Predictions of a model fitted to DFT for materials that may not exist (not simulated directly):

Within ML-DFT (r2SCAN), the (111) surface of CaTiCo4 (F-43m) is found to have a H$_2$O adsorption energy (r2SCAN) of -0.87 eV.

The (10-2) surface of Nd2FeO5 (P21/c) was studied in ML-DFT (r2SCAN), where its CH$_3$ adsorption energy (r2SCAN) equals -0.06 eV.

Within an ML model of the study of adsorption in HSE06+D4 (starting from r2SCAN+rVV10's structures), the (10-10) surface of TiS3 (P-62c) is found to have an energy of adsorption of hydrogen from D4-corrected HSE06 of 0.25 eV.

Within ML-RPBE, the (103) facet of Ga$_3$Ru$_4$Mo (#139) is found to have an E$_{ad}$ of H using RPBE of -0.57 eV.

Within ML-RPBE, the (001) facet of ScY$_2$CS (#38) is found to have an E$_{ad}$ of H using RPBE of -1.06 eV.

Within an ML model of the study of adsorption in HSE06+D4 (starting from r2SCAN's structures), the (001) surface of Ru3Mg (Cmmm) is found to have an energy of adsorption of oxygen from D4-corrected HSE06 of -0.93 eV.

Within ML-RPBE, the (10$\bar{1}$4) facet of Y$_4$SmN$_4$ (#166) is found to have an E$_{ad}$ of O using RPBE of -2.86 eV.

Within ML-DFT (r2SCAN), the (10$\bar{1}$0) facet of GaY$_2$N (#194) is found to have a Cl adsorption energy (r2SCAN) of -2.94 eV.